compound, symmetry, system, functional, formation energy [eV]
tetragonal FeGeSbO6, No. 102, "neutral missing O atom (VO), O-rich", ML-r2SCAN+U, 3.83